Surrogate-model predictions

Task: estimate the estimated r2SCAN+rVV10 result for the Pt(111)/PrOCl(001) interface (remark: this method failed a lab check: work of separation).
Answer: ideal work of separation 0.64 J/m^2

Task: estimate the estimated r2SCAN+rVV10 result for P213 ZrOS(110) on F-43m AlP(100).
Answer: ideal work of separation 1.25 J/m^2

Task: estimate the estimated r2SCAN+rVV10 result for R-3c Ti2O3(11-20) on Cmcm YGe(010).
Answer: ideal work of separation 1.49 J/m^2

Task: estimate the estimated r2SCAN+rVV10 result for the Hf5Ge3(10-10)/TaMoN(001) interface.
Answer: ideal work of separation 3.13 J/m^2

Q: What does estimated r2SCAN+rVV10 give for the SrCu2O2(100)/MgI2(0001) interface?
A: The ideal work of separation is 0.37 J/m^2.

Q: What does estimated r2SCAN+rVV10 give for the bcc W(110)/BaF2(110) interface (remark: this method failed a lab check: work of separation)?
A: The ideal work of separation is 0.6 J/m^2.

Task: estimate the estimated r2SCAN+rVV10 result for Pm-3m VTc(100) on Fdd2 Sr3As4(110) (remark: this method failed a lab check: work of separation).
Answer: ideal work of separation 3.42 J/m^2

Q: What does estimated r2SCAN+rVV10 give for the VN(100)/TiAl(110) interface?
A: The ideal work of separation is 3.14 J/m^2.

Task: estimate the estimated r2SCAN+rVV10 result for the AlB2(0001)/Ga(001) interface.
Answer: ideal work of separation 1.43 J/m^2

Task: estimate the estimated r2SCAN+rVV10 result for the ScB2(11-20)/K2PtCl4(201) interface (remark: this method failed a lab check: work of separation).
Answer: ideal work of separation 0.66 J/m^2

Q: What does estimated r2SCAN+rVV10 give for Fm-3m Cu(111) on R-3m CuInO2(01-12) (remark: this method failed a lab check: work of separation)?
A: The ideal work of separation is 1.46 J/m^2.

Q: What does estimated r2SCAN+rVV10 give for I-42d CuAlTe2(110) on Cmcm AgCuS(010)?
A: The ideal work of separation is 0.51 J/m^2.